# Surrogate-model predictions for possibly hypothetical materials (not calculations)

When LiPO$_3$ (#148) is calculated with ML-hybrid DFT (HSE06), the R (below E$_g$) is 0.0553. When CoZnSi$_2$O$_6$ (#15) is calculated with ML-r²SCAN+U, the max. phonon frequency is 1137 cm⁻¹. We ran ML-DFT (r2SCAN) on Y4NiRh3 (I4/mmm) and found that its saturation magnetization is 0.024 T. We ran ML-r²SCAN shifted to the HSE06 gap on Ga$_2$HfPbO$_7$ (#5) and found that its estimated E$_{onset}$ − E$_g$ is 0.200 eV.